1. GaAs–In0.5625Ga0.4375P heterointerface, (110) orientation, at the in-plane lattice constant of GaAs: ML-HSE06 + spin-orbit coupling (remark: this method failed a lab check) valence band step from In0.5625Ga0.4375P to GaAs 0.42 eV